Machine-learning estimates, not calculations

* monoclinic HfO2, Cu on Hf's site next to Te on O's site: ML-predicted HSE06 stabilization energy of the pair in Cu_Hf(-3) + Te_O(0) → Cu_Hf–Te_O(-3) 1.75 eV
* hexagonal GaN, complex of the La-on-Ga substitution and a single Cd atom replacing Ga at nearest-neighbour separation: ML-estimated HSE06 charge-neutral pair binding energy 0.33 eV
* 4H-SiC, vacancy of C next to interstitial K: ML-HSE06 binding energy for v_C(-1) + K_i(+1) → v_C–K_i(0) 2.07 eV